# Values estimated by a neural network for materials that may not exist (not first-principles results)

Ga2H8O32Pt9Si8 in P-1 was studied in ML-r²SCAN+U, where its hole mass equals 5 m_e.

Within ML-r²SCAN+rVV10 with HSE06 band edges, Ge vacancy in Sc3Ge2SbTe8 in C2/m (in the growth that favours it most) (remark: further charges may be stable) is found to have a formation energy with Fermi level in mid gap of -0.3 eV.

NiPtTa in Pmmn was studied in ML-r²SCAN, where its bulk modulus equals 249 GPa.

Within ML-r²SCAN+rVV10 with HSE06 band edges, a rhombohedral InSe(0001)/Te2O5(100) stack, lattice match 3 is found to have a valence offset (film less substrate) of 2.7 eV.

The (001) surface of SrRh2Ti2 in Fddd was studied in ML-r²SCAN, where its work function equals 2.9 eV.

Within ML-r²SCAN+rVV10 with HSE06 band edges, a GaSb(110)/tetragonal GeO2(100) stack is found to have a valence offset (film less substrate) of 3.7 eV.

Within ML-r²SCAN+rVV10, a two-layer AcOBr slab (remark: this method failed a lab check) is found to have a work of separation of 0.35 J/m².

Within ML-r²SCAN, SnO2-Ga2O3-In2O3 glass (23.1 mol% Ga2O3 and 5.1 mol% In2O3, balance SnO2) (remark: a learned potential made the glass) is found to have a static dielectric constant of 14.

The (01-12) face of InK3O8V2 in P-3m1 was studied in ML-r²SCAN, where its surface energy equals 0.5 J/m2.

Te36Ge29Se26Si9 glass was studied in ML-r²SCAN+D3 (remark: a learned potential made the glass), where its formation energy equals -0.1 eV/atom.

Within ML-r²SCAN, the point defect V_N^{×} in N4Sc5Zr in P2/m (under nitrogen-rich conditions) is found to have a formation energy of 4.7 eV.

Within ML-r²SCAN, Ga8Zn in I4/mmm is found to have a formation energy of 0.1 eV/atom.